Provenance: each value below was estimated by a machine-learned model emulating the named method, and none was calculated or measured. Some random noise has been added.

The entry for the (V_Si + S_N) complex in β-N4Si3 (P6_3/m) records the ML-HSE06 binding energy (positive if they attract) (between neutral defects) as about 6.9 eV.
With the ML-HSE06 functional, the neutral complex binding energy for a defect pair in 1L WSe2 with a single palladium adatom next to one chromium atom adsorbed on the sheet works out to 1.62 eV.
The interfacial work of separation (both surfaces relaxed, impurity retained by the one that binds it more strongly) obtained with ML-r2SCAN+rVV10 for ZrO2 (001) (tetragonal zirconia structure) coated with Ni (111), with an amount of manganese equivalent to 0.27 ML at the boundary (remark: this method failed a lab check: a work of adhesion's change between two substrates) is 1.51 J m⁻².
For a system consisting of Ag (001) in contact with HfC (001) (rock salt type) across an interface containing nitrogen impurities at 1.1e15 cm⁻² (remark: this method has passed no lab check, and failed one on pairs that react), the ML-r2SCAN+rVV10 interfacial work of separation (both surfaces relaxed, impurity retained by the one that binds it more strongly) is 1.43 J m⁻².
In ML-HSE06, the binding energy of the added interstitial associated with the aluminum interstitial held at the vacancy-centred Be4V cluster in diamond-cubic Ge (Fd-3m) (remark: all defects neutral) is 3.1 eV.
Within the ML-r2SCAN approximation, the separation energy per unit area (after relaxation, impurity kept on the side that minimizes the energy) for Nb (110) deposited over 3.1 atoms/nm² of aluminum on Ta-terminated TaN (0001) (tungsten carbide structure) (remark: not checked against measurements) takes the value 3.74 J m⁻².
For a system consisting of a single chromium interstitial held at a single Be2V defect in diamond cubic Si (Fd-3m) (remark: all defects neutral), the ML-HSE06 interstitial-to-cluster binding energy is 2.1 eV.
System: SrO (110) (rock salt type) covered first with 8.0e14 chlorine atoms per square centimetre and then with Ru (0001) (remark: not checked against measurements); functional: ML-r2SCAN; relaxed work of adhesion: 0.4 J m⁻².
With the ML-HSE06 functional, the association energy for neutral pair from neutral constituents (isolated defects minus complex) for a substitutional Ga impurity at the Zn site paired with Pd at an interstitial site in zincblende zinc selenide works out to 0.99 eV.
The binding energy (positive if they attract) (between neutral defects) for interstitial B next to interstitial Cl in C (Fd-3m), according to ML-HSE06, is 6.2 eV.
